Estimates, from a fitted model

Columns: ML-estimated thermal conductivity [W/(m K)]; ML-estimated elastic modulus E [gigapascals]; ML-estimated incompressibility [gigapascals]
YInPd, 13.1 84 91
SmAlLi2F8, 2.50 88 72
FeZrP, 8.9 269 168
GaGeTe3, 1.04 41.0 35.1
MgCa2Sb2, 1.50 60 38.1
Fe12Sb5, 7.3 112 91
Ir2Ba3O7, 2.26 117 122
Zn2YbF2, 4.38 99 72
BiKLi, 1.60 26.3 19.7
Cs0.12K0.68Fe1.6Se2, 1.70 27.6 20.8
Mg2Eu2As3, 2.25 80 47.9
Ho1.95Ni0.05O3, 6.8 179 155
As2C, 25.0 63 36.0
FeTePH6NO5, 1.09 43.2 36.0
CeGa4P12, 3.56 115 70
La2.9Nd0.1B5O12 [No. 62], 4.11 145 131
Mg0.82Fe0.18O [No. 225], 8.5 262 162
Ga5Yb3O12, 5.9 223 179
CoTiS, 7.3 236 149
CaAg2S2, 1.10 67 63
Pd0.95Ir0.05, 55 142 197
Sm4Rb5Si4O16F, 1.21 103 85
Ge3Hf3P4, 15.3 206 133
Hf0.85Zr0.15C, 32.0 436 238